# Approximate values from a learned model for known or invented materials (not simulated directly)

CdCa3SrO5 [Immm] was studied in ML-hybrid DFT (HSE06), where its ion-clamped dielectric constant equals 3.6.